junction between InGaAs (In content 31.25%) and AlAsP (P content 68.75%) (substrate: GaAs$_{0.625}$P$_{0.375}$(001)) by ML-HSE06 with spin–orbit coupling (remark: this method failed a lab check) => conduction band offset ΔE$_{c}$ (positive if lower in In$_{0.3125}$Ga$_{0.6875}$As) 0.02 eV
junction between InAlAs (In content 75%) and InAlAs (In content 93.75%) (substrate: AlP$_{0.3125}$Sb$_{0.6875}$(001)) by ML-HSE06 with spin–orbit coupling (remark: this method failed a lab check) => conduction band offset ΔE$_{c}$ (positive if lower in In$_{0.75}$Al$_{0.25}$As) -0.26 eV